Estimated by a model fitted to DFT

Calculations on the hexagonal beryllium oxide (0001)B/rhombohedral MgB9N(0001) interface with ML-predicted r²SCAN+rVV10 yield a separation work of 2.04 J/m².
Calculations on the orthorhombic Y4C5(010)/hexagonal boron nitride (0001) interface with ML-predicted r²SCAN+rVV10 (remark: this method failed a lab check: work of separation) yield a separation work of 0.61 J/m².
Calculations on Pmn21 Cu2MgSiS4(010) on C2221 Y3TaO7(110) with ML-predicted r²SCAN+rVV10 yield a separation work of 0.88 J/m².
Calculations on the fcc copper(100)/cubic gallium nitride (110) interface with ML-predicted r²SCAN+rVV10 (remark: this method failed a lab check: work of separation) yield a separation work of 1.93 J/m².
With ML-predicted r²SCAN+rVV10, we obtain for the cubic rubidium telluride (110)/orthorhombic ScAlN2(010) [wurtzite (10-10)] interface a separation work of 0.82 J/m².
Calculations on the tetragonal ditantalum silicide (112)/bcc niobium(100) interface with ML-predicted r²SCAN+rVV10 yield a separation work of 4.29 J/m².
With ML-predicted r²SCAN+rVV10, we obtain for the trigonal AgScSe2(0001)/hexagonal zinc oxide (0001)A interface a separation work of 1.35 J/m².
Calculations on the bcc niobium(110)/tetragonal silver aluminum selenide (101) interface with ML-predicted r²SCAN+rVV10 (remark: this method failed a lab check: work of separation) yield a separation work of 2.26 J/m².
Calculations on the C15 NdMg2(111)/cubic boron phosphide (111)A interface with ML-predicted r²SCAN+rVV10 (remark: this method failed a lab check: work of separation) yield a separation work of 3.01 J/m².
With ML-predicted r²SCAN+rVV10, we obtain for P6/mmm TaB2(10-12) on Fm-3m NdTe(100) a separation work of 2.17 J/m².
With ML-predicted r²SCAN+rVV10, we obtain for the α-Pt2Si(101)/B2 TiRe(110) interface a separation work of 4.08 J/m².
Calculations on cobalt aluminide (110) on a B-terminated aluminum diboride (0001) substrate with ML-predicted r²SCAN+rVV10 (remark: this method has passed no lab check, and failed one on pairs that react) yield an ideal work of separation (W_sep) of 3.49 J/m².
With ML-predicted r²SCAN+rVV10, we obtain for the cubic rubidium fluoride (100)/orthorhombic ruthenium diantimonide (010) interface a separation work of 0.23 J/m².
With ML-predicted r²SCAN+rVV10, we obtain for the trigonal Sb2Te(0001)/C15 ZrW2(110) interface a separation work of 2.89 J/m².
With ML-predicted r²SCAN+rVV10, we obtain for the tetragonal trinickel phosphide (110)/cubic ruthenium aluminide (110) interface a separation work of 3.45 J/m².
Calculations on Pm-3m VTc(110) on Pbcn W2C(101) with ML-predicted r²SCAN+rVV10 yield a separation work of 5.01 J/m².
Calculations on the trigonal tantalum hemicarbide (01-11)/tetragonal platinum(II) sulfide (112) interface with ML-predicted r²SCAN+rVV10 (remark: this method failed a lab check: work of separation) yield a separation work of 2.96 J/m².
With ML-predicted r²SCAN+rVV10, we obtain for P21/m Pt6Si5(001) on Fm-3m PbTe(111) (remark: this method failed a lab check: work of separation) a separation work of 0.91 J/m².
With ML-predicted r²SCAN+rVV10, we obtain for the bcc vanadium(111)/fcc aluminum(100) interface a separation work of 3.77 J/m².
Calculations on P4132 Ta3Al2C(100) on P4132 Nb3Al2C(100) with ML-predicted r²SCAN+rVV10 yield a separation work of 5.02 J/m².
With ML-predicted r²SCAN+rVV10, we obtain for the C15 YRh2(100)/rock-salt neodymium nitride (100) interface (remark: this method failed a lab check: work of separation) a separation work of 2.4 J/m².
With ML-predicted r²SCAN+rVV10, we obtain for the hexagonal dihafnium sulfide (10-12)/monoclinic Ba3P14(010) interface (remark: this method failed a lab check: work of separation) a separation work of 2.1 J/m².
With ML-predicted r²SCAN+rVV10, we obtain for Fm-3m TiN(100) on P-1 Mg2V2O7(010) (remark: this method failed a lab check: work of separation) a separation work of 1.29 J/m².
With ML-predicted r²SCAN+rVV10, we obtain for P63/mmc Tc(0001) on F-43m CdS(110) (remark: this method failed a lab check: work of separation) a separation work of 1.96 J/m².
With ML-predicted r²SCAN+rVV10, we obtain for the tetragonal pentatantalum trisilicide (101)/α-SnWO4(010) interface (remark: this method failed a lab check: work of separation) a separation work of 2.21 J/m².
Calculations on P63/mmc MoS2(0001) on R-3m KDyS2(0001) with ML-predicted r²SCAN+rVV10 yield a separation work of 0.24 J/m².
With ML-predicted r²SCAN+rVV10, we obtain for R-3m Sb2Te3(0001) on P63mc CdSe(0001)B a separation work of 0.39 J/m².
With ML-predicted r²SCAN+rVV10, we obtain for the cubic hafnium carbide (100)/tetragonal dimolybdenum boride (211) interface a separation work of 3.44 J/m².
Calculations on the orthorhombic bismuth trifluoride (100)/rhombohedral barium hexafluorogermanate (11-20) interface with ML-predicted r²SCAN+rVV10 yield a separation work of 0.5 J/m².
With ML-predicted r²SCAN+rVV10, we obtain for the bcc tungsten(110)/cubic copper(I) iodide (110) interface (remark: this method failed a lab check: work of separation) a separation work of 1.55 J/m².
With ML-predicted r²SCAN+rVV10, we obtain for platinum(111) on a magnesium silicon nitride (100) substrate (remark: this method failed its lab check) an ideal work of separation (W_sep) of 2.5 J/m².
With ML-predicted r²SCAN+rVV10, we obtain for the hexagonal dysprosium(0001)/rutile iridium oxide (110) interface a separation work of 5.87 J/m².